Machine-learning estimates, not calculations

compound	symmetry	system	theory	result
rutile TiO2	P42/mnm	nearest-neighbor pair of interstitial nitrogen and a Ga_Ti substitution	ML-predicted HSE06	stabilization energy of the pair in Ga_Ti(0) + N_i(+4) → Ga_Ti–N_i(+4) 0.59 eV
diamond cubic Si	Fd-3m	Ag_Si-P_Si complex	surrogate HSE06	binding energy (positive if they attract) (Ag_Si(-2) + P_Si(+1) → Ag_Si–P_Si(-1)) 1.43 eV
wurtzite GaN	-	C occupying one Ga site as a nearest neighbour of Hf occupying one Ga site	ML-HSE06	binding energy associated with C_Ga(+1) + Hf_Ga(+1) → C_Ga–Hf_Ga(+2) 0.04 eV
3C-SiC	F-43m	F_Si-Sb_Si complex	ML-HSE06	defect-pair binding energy for F_Si(-1) + Sb_Si(+1) + e⁻ → F_Si–Sb_Si(-1) 1.43 eV